## amorphous 41ZnO·30SiO2·16SnO2·13WO3
ML-r²SCAN results
remark: a learned potential made the glass
static relative permittivity: 9.8